Learned estimates of DFT results for real and hypothetical materials (not simulated directly).

At the ML-r²SCAN level, the (01-12) facet of TaCo3Ga2 (space group P-3m1) shows an E_surf of 2.16 J m-2.
According to ML-r2SCAN+rVV10, the (1 1 -2) facet of FrSbBrF3 (space group P-1) has an E_surf of 0.22 J m-2.
At the ML-r²SCAN level, the (1 1 1) facet of Al6ZnCd2Ge3As12 (space group C2) shows an E_surf of 0.77 J m-2.
According to ML-r²SCAN, the (013) surface of LaPtSi2 (space group Immm) has an E_surf of 1.28 J m-2.
According to ML-r²SCAN, the (11-20) facet of Ti2CdC MAX phase has an E_surf of 1.93 J m-2.
At the ML-r²SCAN level, the (0 0 1) facet of InAl3N4 (space group Cm) shows an E_surf of 1.97 J m-2.
At the ML-r2SCAN+rVV10 level, the (01-12) facet of BiErO3 (space group R3c) shows an E_surf of 1.01 J m-2.
According to ML-r²SCAN, the (11-22) facet of LaRhBi (space group P-6m2) has an E_surf of 0.81 J m-2.
At the ML-r2SCAN+U level, the (11-20) surface of NdAlO3 (space group R-3c) shows an E_surf of 1.62 J m-2.
At the ML-r2SCAN+rVV10 level, the (-2 1 1) facet of K3Tb5Tl2Zn5Te15 (space group P-1) shows an E_surf of 0.42 J m-2.
According to ML-r2SCAN+rVV10, the (0 1 0) facet of CaMgZr2S6 (space group Pmna) has an E_surf of 0.74 J m-2.
According to ML-r²SCAN, the (11-20) surface of CeMo3B2 (space group P6/mmm) has an E_surf of 2.34 J m-2.